# ML estimates for known or invented materials (not first-principles results)

* (12-2)-oriented Ga₇InZrPN₁₁ surface (P1): ML-DFT (r2SCAN) ionization energy 5.1 eV
* (11-20)-oriented RuCa₃RbSe₆ surface (R-3c): ML-DFT (r2SCAN) ionization energy 3.8 eV
* Zr2AsO5 (C2/c), (100) surface: ML-DFT (r2SCAN) ionization energy 5.9 eV
* (110)-oriented GeNb₂Mo₂S₈ surface (Cmce): ML-r2SCAN+rVV10 ionization energy 5.1 eV